Estimates, from a fitted model

Columns: ML-estimated band gap [eV]; ML-estimated total thermal conductivity [W/(cm K)]; ML-estimated heat of formation [eV/atom]; ML-estimated volume per atom [Å³]
LiCu3NbSe4 is 2.25 0.0241 -0.68 21.6
AlZn₂CuO₄ is 2.50 0.055 -2.06 11.43
TaAg0.3Cu0.7O3 is 2.33 0.0221 -2.30 11.53
Eu3SbCl3 is 1.76 0.0120 -2.25 30.8
Pr₂GeNiO₆ is 3.28 0.0314 -2.80 11.75
CdS0.19Se0.81 is 1.80 0.0407 -0.74 27.4
InSi₄P₄ is 1.57 0.062 -0.27 20.2
CdYBrO₂ is 3.88 0.0326 -2.56 17.85
Mn₀.₉₆Sn₀.₀₄Se is 2.82 0.0307 -0.79 23.7
Li₃Mo₀.₀₅W₀.₉₅ClO₄ is 4.86 0.0212 -2.30 13.90
BaSrGeSe₄ (P2₁/m) is 2.42 0.0084 -1.53 29.9
Ag₅BS₄ is 1.86 0.00377 -0.20 18.91
AlBr₃Eu₂H₆Te (Pbcm) is 2.58 0.0134 -1.03 20.0
As₀.₈P₀.₂ is 0.36 0.0469 0.00 21.7
Bi4Ca9Te15 is 0.94 0.0093 -1.19 32.7
Na₁₃Ge₃WS₁₆ is 2.76 0.0110 -1.07 22.7